Compound	Symmetry	Case	Functional	Result
Ti4V3N8	R-3m	-	ML-r2SCAN	bulk modulus 278 GPa
Zr5Al3	I4/mcm	(001) surface	ML-r2SCAN	work function 3.84 eV
NaNdPt4 intermetallic	F-43m	(331) surface plane	ML-r2SCAN+rVV10	surface energy 1.77 J/m²
Sr4BiNTe	P4/nmm	-	ML-r2SCAN	electronic permittivity 7.17
barium indium chromium telluride Ba2InCrTe5	Cmc21	-	ML-r2SCAN+rVV10	mean electron effective mass 0.92 electron masses
C9H11ClF3	P-1	-	ML-r2SCAN+rVV10	hole mass 9.0 m_e
CoPt3Cu	R3m	(0001) surface	ML-r2SCAN	work function 5.38 eV
YMgFe2	P63/mmc	-	ML-r2SCAN	plasma frequency 2.60 eV